Zn0.375Cd0.625Se/In0.125Al0.1875Ga0.6875As on InP(001) by ML-HSE06 + spin-orbit coupling (remark: this method failed a lab check) => conduction band lineup (In0.125Al0.1875Ga0.6875As measured from Zn0.375Cd0.625Se) 0.19 eV
orthorhombic NiZn5 (Amm2) by ML-DFT (r2SCAN) => modulus of elasticity in shear 47.2 GPa